These notes report only estimates from a machine-learned model of what the named methods would give, not calculations or measurements. Some random noise has been added.

Note that the ML-DFT-HSE06 defect-pair binding energy (all species neutral, positive for attraction) for Te occupying one S site next to F substituting for S in WS2 monolayer is about 0.36 eV.
Next is the As_O-Pd_i complex in bixbyite In2O3, where ML-DFT-HSE06 puts the binding energy (positive if they attract) (between neutral defects) at 1.9 eV.
Result for the complex formed by interstitial vanadium and a chlorine-on-oxygen substitution in zircon (ZrSiO₄), ML-DFT-HSE06 level, pair binding energy (energy cost of separating the pair) for neutral pair from neutral constituents: about -0.9 eV.
ML-DFT-HSE06 binding energy (positive if they attract) (between neutral defects) for a vacancy on the oxygen sublattice paired with niobium replacing aluminum in alpha-Al2O3 (R-3c): 1.39 eV.
Within ML-DFT-HSE06, the pair binding energy for neutral defects (energy cost of separating the pair) for Sb_O–Cr_i in alpha-Al2O3 (R-3c) comes to about 4.7 eV.
Applied to one Co atom adsorbed on the sheet as a nearest neighbour of one Br atom in place of a host Se atom in MoSe2 monolayer, ML-DFT-HSE06 gives the binding energy (neutral pair relative to its separate neutral parts, positive if bound) as 1.7 eV.
In this work, the pair binding energy (positive means attraction) for neutral defects for the B–Si complex (B_i–Si_Sn) in cassiterite (tin dioxide) at the ML-DFT-HSE06 level is 1.4 eV.
For the oxygen–hafnium complex (O_S–Hf_W) in 2H-WS2 (P6_3/mmc), the E_b (> 0 is attractive) for neutral pair from neutral constituents expected from ML-DFT-HSE06 is 0.93 eV.
Evaluating the pairing energy (positive = bound) for neutral defects for the N_O–S_i pair in ordered Hf0.5Zr0.5O2 (Pc, no. 7, an ordered alloy) with ML-DFT-HSE06 gives 1.77 eV.
Our ML-DFT-HSE06 estimate of the binding energy (positive means attraction) for neutral defects for the (Nb_i–H_S) defect complex in molybdenite (molybdenum disulfide) (P63/mmc) is 1.9 eV.
Our ML-DFT-HSE06 estimate of the binding energy of the complex for neutral defects (positive means attraction) for the (Hfᵢ + Re(Be)) complex in bromellite (BeO) is 1.3 eV.
According to ML-DFT-HSE06, the pair binding energy (neutral defects, energy released on pairing) for the Zn(i)-Nb(Si) complex in sinoite (Si2N2O) equals about 1.3 eV.
Evaluating the defect-pair binding energy (all species neutral, positive for attraction) for a complex of an added vanadium atom on top of the layer and substitutional Ge on the Te site at nearest-neighbour separation in MoTe2 monolayer with ML-DFT-HSE06 gives 1.3 eV.
Q: What is the ML-DFT-HSE06 binding energy Eb for neutral defects (> 0 is attractive) for a complex of N-site Si and B-site Ag in BN (boron nitride) (F-43m, no. 216)? A: 3.4 eV.
Here the association energy (neutral defects, isolated defects minus complex) for the V_As-P_In associate in CuAu-I ordered InGaAs2 (#115, ordered alloy structure) is given by ML-DFT-HSE06 as about 1.7 eV.
